Estimated by a model fitted to DFT

{"formula": "Cu(001) deposited on LaAlO3(10−14)", "xc": "surrogate r2SCAN+rVV10", "remark": "this method failed a lab check: a work of adhesion's change between two substrates", "interfacial work of separation [J/m²]": 1.22}
{"formula": "hexagonal Ta3AlC2(0001) covered by hexagonal Mg(0001)", "xc": "surrogate r2SCAN+rVV10", "interfacial work of separation [J/m²]": 3.42}
{"formula": "Pnma Ni2Si(001) on I-42d MgGeAs2(001)", "xc": "surrogate r2SCAN+rVV10", "remark": "this method failed a lab check: work of separation", "interfacial work of separation [J/m²]": 2.14}
{"formula": "orthorhombic CaH2(001) covered by tetragonal ZnF2(110)", "xc": "surrogate r2SCAN+rVV10", "interfacial work of separation [J/m²]": 1.06}